Predictions of a model fitted to DFT for materials that may not exist (not first-principles results).

[ML-DFT-r2SCAN] AgTiF5 (C222_1, no. 20): splitting between the lowest and second-lowest conduction bands = 0.02 eV
[ML-DFT-r2SCAN] TaAl (P4/mmm, no. 123): ε2 at 0.75 eV excluding the intraband (Drude) term = 37.7